# Surrogate-model predictions for materials that may not exist

Q: What does ML-DFT (r2SCAN) give for the CdBeS2 (102) surface (I-42d)?
A: The E_vac − E_VBM is 6.51 eV.

Task: estimate the ML-DFT (r2SCAN) result for the (110) surface of Ac3Nb2N5S2 (I4/mmm).
Answer: E_vac − E_VBM 4.91 eV

Task: estimate the ML-DFT (r2SCAN) result for the K2C2O4 (111) surface (Pbam).
Answer: E_vac − E_VBM 5.10 eV

Task: estimate the ML-DFT (r2SCAN) result for the LaYN2 (13-1) surface (Cc).
Answer: E_vac − E_VBM 2.70 eV